film of cubic sodium bromide (100) on cubic indium phosphide (100), fit 2 by ML-r²SCAN+rVV10 with HSE06 band edges → E_v(NaBr) - E_v(InP) -2.46 eV
amorphous Si40Sb10Se50 by ML-r²SCAN+rVV10 (remark: a learned potential made the glass) → formation energy per atom -0.22 eV per atom